Calculated results with some random noise added

Crystal & Symmetry & Case & Theory & Result \\
\hline
monoclinic HfO2 & - & Mg on Hf's site next to Ta on Hf's site & approximate HSE06 & binding energy of the neutral pair 3.72 eV \\
rutile GeO2 & P42/mnm & O monovacancy as a nearest neighbour of Si on the Ge sublattice & approximate HSE06 & binding energy (positive if they attract) (between neutral defects) 0.18 eV \\
β-Si3N4 & - & complex of a C atom occupying a N site and C replacing a Si atom & approximate HSE06 & binding energy (positive if they attract) (C_N(0) + C_Si(0) → C_N–C_Si(0)) 1.3 eV \\
h-BN & - & Be substituting for B adjacent to a vacancy on the N sublattice & approximate HSE06 & reaction energy gain for Be_B(-1) + v_N(+1) → Be_B–v_N(0) 2.96 eV \\